Surrogate-model predictions

We ran ML-predicted HSE on Lu on Zr's site next to interstitial F in monoclinic ZrO2 (P21/c) (remark: shallow levels aren't counted) and found that its acceptor level (0/1-) above Ev is 1.19 eV.